Estimated by a model fitted to DFT

According to ML-r2SCAN+rVV10, Fd-3m HfMo2(100) on Fd-3m LaRu2(100) has a W_sep of 5.45 J m⁻².
At the ML-r2SCAN+rVV10 level, the Ag(100)/Mo3Si(100) interface shows a W_sep of 2.55 J m⁻².
At the ML-r2SCAN+rVV10 level, the ScSi(001)/BaS3(001) interface (remark: this method failed a lab check: work of separation) shows a W_sep of 2.31 J m⁻².
At the ML-r2SCAN+rVV10 level, Fm-3m Pd(100) on Pm-3n Nb3Te(100) shows a W_sep of 4.36 J m⁻².
According to ML-r2SCAN+rVV10, the MgF2(110)/MgSe2(110) interface has a W_sep of 1.09 J m⁻².
At the ML-r2SCAN+rVV10 level, the IrO2(100)/Pd(111) interface shows a W_sep of 2.28 J m⁻².
At the ML-r2SCAN+rVV10 level, the Fe(100)/SrNb4O6(001) interface shows a W_sep of 2.82 J m⁻².
According to ML-r2SCAN+rVV10, the NdRhO3(100)/HfO2(010) (Pbca) interface has a W_sep of 2.35 J m⁻².